Surrogate-model predictions

Crystal & Functional & Remark & Work of separation [J/m²] \\
\hline
Fd$\bar{3}$m C(111)/Fm$\bar{3}$m Mg$_2$Si(111) junction & estimated r2SCAN+rVV10 & - & 3.3 \\
Fm$\bar{3}$m TiC(100)/P$\bar{3}$m1 TiS$_2$(0001) junction & estimated r2SCAN+rVV10 & this method failed a lab check: work of separation & 0.8 \\
P4$_2$/mnm SnO$_2$(100)/P4$_2$/mnm MgSb$_2$O$_6$(001) junction & estimated r2SCAN+rVV10 & - & 1.3 \\
Fm$\bar{3}$m NdSb(100)/Pnma BaCl$_2$(100) junction & estimated r2SCAN+rVV10 & this method failed a lab check: work of separation & 0.6 \\
P4/mmm TiAl(001)/P4$_2$/mmc PtS(110) junction & estimated r2SCAN+rVV10 & this method failed a lab check: work of separation & 4.3 \\
I4/mcm CsN$_3$(110)/P$\bar{4}$2$_1$m BaS$_3$(100) junction & estimated r2SCAN+rVV10 & - & 0.2 \\
Pm$\bar{3}$m TiRu(100)/Pnnm PtO$_2$(100) junction & estimated r2SCAN+rVV10 & this method failed a lab check: work of separation & 6.2 \\
Pd(111) deposited on Ru-terminated RuSi(111) & estimated r2SCAN+rVV10 & this method has passed no lab check, and failed one on pairs that react & 3.6 \\
P21/m PbTi3O7(100) on Fm-3m BaF2(110) & estimated r2SCAN+rVV10 & - & 0.5 \\
P6/mmm YGa$_2$(10$\bar{1}$1)/R$\bar{3}$m Ge$_4$As$_2$Te$_7$(0001) junction & estimated r2SCAN+rVV10 & this method failed a lab check: work of separation & 0.8 \\
P6/mmm ScB2(11-20) on Pnma NiSi(111) & estimated r2SCAN+rVV10 & - & 3.9 \\
I4/mcm Ta$_2$Si(112)/P6$_3$/mmc Hf$_2$S(10$\bar{1}$2) junction & estimated r2SCAN+rVV10 & - & 3.8 \\
Fm$\bar{3}$m Ir(111)/Fd$\bar{3}$m Ge(100) junction & estimated r2SCAN+rVV10 & this method failed a lab check: work of separation & 3.1 \\
Pm-3m HoRh(110) on Fm-3m LiI(110) & estimated r2SCAN+rVV10 & this method failed a lab check: work of separation & 0.8 \\
Fm-3m Ca(100) on Fm-3m ZrO2(110) & estimated r2SCAN+rVV10 & this method failed a lab check: work of separation & 1.6 \\
I4$_1$/a CaZnF$_4$(101)/C2/c BiVO$_4$(110) junction & estimated r2SCAN+rVV10 & - & 1.2 \\
I4/mcm CuAl2(101) on P42/mnm CrO2(110) & estimated r2SCAN+rVV10 & - & 2.3 \\
Cmcm SrSn(001)/I4/mcm Cr$_5$B$_3$(112) junction & estimated r2SCAN+rVV10 & - & 2.2 \\
Pm$\bar{3}$m MgPd(110)/P6$_3$/mmc NiSb(10$\bar{1}$0) junction & estimated r2SCAN+rVV10 & - & 1.6 \\
P$\bar{4}$m2 AlGaAs$_2$(001) [zincblende (100)]/I$\bar{4}$2m Cu$_2$ZnGeSe$_4$(001) junction & estimated r2SCAN+rVV10 & - & 1 \\
Pbcn V2C(110) on Ama2 Sr2SnS4(100) & estimated r2SCAN+rVV10 & this method failed a lab check: work of separation & 2.5 \\
P63/mmc Os(10-10) on Pnma Sr2Sn(001) & estimated r2SCAN+rVV10 & this method failed a lab check: work of separation & 2.5 \\
P6$_3$/mmc Ta$_4$AlC$_3$(0001)/Cmcm TiSi$_2$(001) junction & estimated r2SCAN+rVV10 & - & 4.4 \\
I4/mcm Mo$_5$Si$_3$(110)/Fd$\bar{3}$m LaRh$_2$(111) junction & estimated r2SCAN+rVV10 & - & 3.4 \\
I4/mcm CuAl$_2$(101)/I$\bar{4}$2d AgInTe$_2$(110) junction & estimated r2SCAN+rVV10 & this method failed a lab check: work of separation & 1 \\
I$\bar{4}$2d CuGaS$_2$(101)/Fm$\bar{3}$m LiCl(100) junction & estimated r2SCAN+rVV10 & - & 0.2 \\
Fdd2 Y3Ge5(011) on Pnma CaZrO3(010) & estimated r2SCAN+rVV10 & this method failed a lab check: work of separation & 1.6 \\
Cmcm Zr$_3$AlN(001)/P2$_1$/c La$_2$SiO$_5$(100) junction & estimated r2SCAN+rVV10 & this method failed a lab check: work of separation & 1.4 \\
P$\bar{3}$m1 HfTe$_2$(0001)/R$\bar{3}$m RbTmO$_2$(10$\bar{1}$4) junction & estimated r2SCAN+rVV10 & this method failed a lab check: work of separation & 0.4 \\
P63/mmc Ta2AlC(0001) on R-3m KDyS2(0001) & estimated r2SCAN+rVV10 & this method failed a lab check: work of separation & 0.4 \\
Fd-3m C(111) on P63/mmc InGaO3(0001) & estimated r2SCAN+rVV10 & - & 2.6 \\
C2/m Pt3Si(10-1) on Pnma YScO3(001) & estimated r2SCAN+rVV10 & this method failed a lab check: work of separation & 1.9 \\